Estimated by a model fitted to DFT

{"formula": "P42/mnm magnesium fluoride (100) deposited on P4/nmm praseodymium oxychloride (001)", "xc": "ML-predicted r²SCAN+rVV10", "work of separation [J/m²]": 0.32}
{"formula": "Fd-3m LaRh2(111) deposited on Fd-3m ScNi2(110)", "xc": "ML-predicted r²SCAN+rVV10", "work of separation [J/m²]": 3.25}
{"formula": "Pm-3m TiRe(100) on P42/mnm V8N(110)", "xc": "ML-predicted r²SCAN+rVV10", "work of separation [J/m²]": 7.42}
{"formula": "Fm-3m lithium sulfide (111) deposited on Pnma barium chloride (001)", "xc": "ML-predicted r²SCAN+rVV10", "work of separation [J/m²]": 0.4}
{"formula": "R-3m PtTe(0001) deposited on Cmcm scandium monogermanide (001)", "xc": "ML-predicted r²SCAN+rVV10", "work of separation [J/m²]": 1.06}
{"formula": "I4/mcm Ir3Si(001) deposited on P-43m Cu3VS4(110)", "xc": "ML-predicted r²SCAN+rVV10", "remark": "this method failed a lab check: work of separation", "work of separation [J/m²]": 1.86}
{"formula": "Pm-3m MgAu(110) deposited on Pnnm tetraindium tritelluride (010)", "xc": "ML-predicted r²SCAN+rVV10", "remark": "this method failed a lab check: work of separation", "work of separation [J/m²]": 0.45}
{"formula": "I4/mmm zirconium trialuminide (001) deposited on P4/nmm lanthanum copper oxyselenide (101)", "xc": "ML-predicted r²SCAN+rVV10", "remark": "this method failed a lab check: work of separation", "work of separation [J/m²]": 1.43}
{"formula": "P-62m Pt2Ge(10-10) on Pm-3m TmIn3(111)", "xc": "ML-predicted r²SCAN+rVV10", "work of separation [J/m²]": 2.79}
{"formula": "Pm-3m LaPd3(100) on F-43m CdSe(110)", "xc": "ML-predicted r²SCAN+rVV10", "remark": "this method failed a lab check: work of separation", "work of separation [J/m²]": 1.6}
{"formula": "P63/mmc ruthenium(10-11) deposited on P63/mcm Nb5N6(0001)", "xc": "ML-predicted r²SCAN+rVV10", "work of separation [J/m²]": 2.84}
{"formula": "F-43m boron arsenide (110) deposited on I-42d zinc tin arsenide (110)", "xc": "ML-predicted r²SCAN+rVV10", "work of separation [J/m²]": 1.12}
{"formula": "R-3c Al2O3(01-12) on I4/mmm Ba4As2O(101)", "xc": "ML-predicted r²SCAN+rVV10", "work of separation [J/m²]": 0.79}
{"formula": "I4/mcm cobalt distannide (100) deposited on Cmce gallium(111)", "xc": "ML-predicted r²SCAN+rVV10", "work of separation [J/m²]": 1.52}
{"formula": "CuAl2-structured ditantalum silicide (112) covered by tantalum(110)", "xc": "ML-predicted r²SCAN+rVV10", "remark": "this method has passed no lab check, and failed one on pairs that react", "work of separation [J/m²]": 4.68}
{"formula": "Cmcm TiSi2(001) on I-42d MgGeAs2(110)", "xc": "ML-predicted r²SCAN+rVV10", "remark": "this method failed a lab check: work of separation", "work of separation [J/m²]": 1.36}
{"formula": "F-43m gallium arsenide (110) deposited on P-4m2 AlInAs2(112) [zincblende (110)]", "xc": "ML-predicted r²SCAN+rVV10", "work of separation [J/m²]": 1.66}
{"formula": "P213 cobalt monosilicide (110) deposited on Fm-3m gold(111)", "xc": "ML-predicted r²SCAN+rVV10", "work of separation [J/m²]": 2.45}
{"formula": "Fd-3m LiGa(100) deposited on Pm-3m HfIr3(100)", "xc": "ML-predicted r²SCAN+rVV10", "work of separation [J/m²]": 4.08}
{"formula": "I4/mcm Ir3Si(110) deposited on P21/m zirconium triselenide (101)", "xc": "ML-predicted r²SCAN+rVV10", "remark": "this method failed a lab check: work of separation", "work of separation [J/m²]": 2.26}
{"formula": "Pnma Pt3Ge2(100) deposited on P21/m Zn3Mo2O9(001)", "xc": "ML-predicted r²SCAN+rVV10", "remark": "this method failed a lab check: work of separation", "work of separation [J/m²]": 0.99}
{"formula": "I4/mcm dihafnium silicide (211) deposited on P-62m sodium peroxide (10-10)", "xc": "ML-predicted r²SCAN+rVV10", "remark": "this method failed a lab check: work of separation", "work of separation [J/m²]": 3.32}
{"formula": "I41/amd yttrium disilicide (103) deposited on Pm-3m VRh3(100)", "xc": "ML-predicted r²SCAN+rVV10", "work of separation [J/m²]": 4.57}
{"formula": "Im-3m niobium(110) deposited on F-43m NiMnSb(100)", "xc": "ML-predicted r²SCAN+rVV10", "work of separation [J/m²]": 3.7}
{"formula": "R-3m silver indium oxide (01-12) deposited on P63/mmc InGaO3(10-12)", "xc": "ML-predicted r²SCAN+rVV10", "work of separation [J/m²]": 1.84}
{"formula": "I4/mcm KInTe2(110) on P42/mnm MgH2(101)", "xc": "ML-predicted r²SCAN+rVV10", "work of separation [J/m²]": 0.46}
{"formula": "Pm-3m TbHg(110) deposited on P2/c Lu2WO6(100)", "xc": "ML-predicted r²SCAN+rVV10", "remark": "this method failed a lab check: work of separation", "work of separation [J/m²]": 1.96}
{"formula": "Cmce LaOS(201) deposited on R-3m thallium(I) oxide (0001)", "xc": "ML-predicted r²SCAN+rVV10", "work of separation [J/m²]": 0.42}
{"formula": "I-42d magnesium germanium phosphide (110) deposited on Fm-3m magnesium silicide (110)", "xc": "ML-predicted r²SCAN+rVV10", "work of separation [J/m²]": 1.33}
{"formula": "W5Si3-structured pentamolybdenum trisilicide (101) covered by copper(111)", "xc": "ML-predicted r²SCAN+rVV10", "remark": "this method has passed no lab check, and failed one on pairs that react", "work of separation [J/m²]": 3.43}
{"formula": "Pm-3m MgPd(111) deposited on Pm-3m HfRu(110)", "xc": "ML-predicted r²SCAN+rVV10", "work of separation [J/m²]": 3.26}
{"formula": "P63/mmc ruthenium(0001) deposited on Fm-3m cobalt disilicide (110)", "xc": "ML-predicted r²SCAN+rVV10", "work of separation [J/m²]": 4.68}